Output of a DFT surrogate.

compound	space group	functional	Θ_D [K]
Mg₉V₂CoCu₃Rh₆	P4/mmm	ML-r2SCAN	410
C₆H₆NO₆As	P2₁	ML-r2SCAN+rVV10	305
BaCa₃MgTe₄Se	Immm	ML-r2SCAN+rVV10	247
AlW₆N₉	P6₃/mcm	ML-r2SCAN	586
HfPt₂SiB	I4mm	ML-r2SCAN	329
Ni₂BiS	Pmma	ML-r2SCAN	200
Ti₂ZrNiIr₂Al₃	Amm2	ML-r2SCAN	431
GdMnGe	Pnma	ML-r2SCAN	317
Tb₃Fe₃Ir₁₃Au₃	P1	ML-r2SCAN	285
Ba₂MgZnO₆	Pc	ML-r2SCAN+U	386
Lu₆In₂Si₆Pd	Pmn2₁	ML-r2SCAN	310
TaNbB2	Amm2	ML-r2SCAN	661
Zn5Mn3O8	Pm	ML-r2SCAN+U	372
Ta₄Fe₅Ni₄	P4/mcc	ML-r2SCAN	368
Co3PdSb8	P2/m	ML-r2SCAN	311
C₆H₇ClN₄O₂	C2/c	ML-r2SCAN+rVV10	311
Cr2Pt9In	P4/mmm	ML-r2SCAN	287
Sc3Ir2In4	C2/m	ML-r2SCAN	262
SmGaS₃	Pna2₁	ML-r2SCAN	296
Ca7W	I4/mmm	ML-r2SCAN	223
Hf3TiAl4	I4mm	ML-r2SCAN	379
ZrTa₂Sb	Cmcm	ML-r2SCAN	265
Y₂Zn₃GaFe₇	R-3m	ML-r2SCAN	368
MgZn₆Al	P4/mmm	ML-r2SCAN	222